Approximate values: calculated results with some random noise added.

In the case of Mo3Si on c-BN(110) (remark: this method failed its lab check), the n-type Schottky barrier from approximate r2SCAN with HSE06 band edges is about 2.59 eV.
Approximate r2SCAN with HSE06 band edges predicts the n-type Schottky barrier for a ZrSi2 contact on Si (110), with P segregation (remark: this method failed its lab check) to be 0.53 eV.
Based on approximate r2SCAN+rVV10 with HSE06 band edges, the n-type Schottky barrier for TiS2 (0001) [P-3m1] covered by Ru2B3 (10-12) [P63/mmc] (remark: this method failed a lab check: a barrier's change between two metals on one substrate) is estimated at 0.44 eV.
The predicted n-type Schottky barrier for the NbSe2–ML BiOI interface (remark: this method failed a lab check: a barrier's change between two contacts, against spectra), using approximate r2SCAN+rVV10 with HSE06 band edges, is 0.60 eV.
We consider a V2AlC contact on Ga2AsSb (110) (remark: this method failed its lab check), for which the approximate r2SCAN with HSE06 band edges n-type Schottky barrier is 0.21 eV.
The short answer is that the approximate r2SCAN+rVV10 with HSE06 band edges n-type Schottky barrier for TeO2 (101) [P41212] covered by TiSe2 (0001) [P-3m1] (remark: this method failed a lab check: a barrier's change between two metals on one substrate) is 2.4 eV.
Turning to Ir2Si on c-BN(001) (remark: this method failed its lab check), the approximate r2SCAN with HSE06 band edges n-type Schottky barrier amounts to about 2.86 eV.
Approximate r2SCAN+rVV10 with HSE06 band edges predicts the n-type Schottky barrier for the RuAl (110)–ML BiOCl interface (remark: this method failed a lab check: a barrier's change between two contacts, against spectra) to be 0.1 eV.
Approximate r2SCAN+rVV10 with HSE06 band edges predicts the n-type Schottky barrier for GeTe (11-20) [R3m] covered by Fe2B (101) [I4/mcm] (remark: this method failed a lab check: a barrier's change between two metals on one substrate) to be 0.79 eV.
With approximate r2SCAN with HSE06 band edges, the n-type Schottky barrier for a RhSi contact on AlGaAs2 (110) (remark: this method failed a lab check: a barrier's change between two contacts on one III–V crystal; this method failed a lab check: a barrier's change between two nitrides or other such compounds on Si or Ge) is about 1.00 eV.
Turning to a PtIn2 contact on 6H-SiC (000-1) (remark: this method failed its lab check), the approximate r2SCAN with HSE06 band edges n-type Schottky barrier amounts to 1.30 eV.
Approximate r2SCAN with HSE06 band edges puts the n-type Schottky barrier for a La5Si3 contact on Si (001), with Zn segregation (remark: this method failed its lab check) at about 0.5 eV.
For Bi (0001)/diamond-structured C (001), approximate r2SCAN+rVV10 with HSE06 band edges gives the n-type Schottky barrier as about 3.8 eV.
In the approximate r2SCAN+rVV10 with HSE06 band edges description of Bi2Ti4O11 (100) [C2/c] covered by Ir (100) [Fm-3m] (remark: this method failed a lab check: a barrier's change between two metals on one substrate), the n-type Schottky barrier is 1.6 eV.
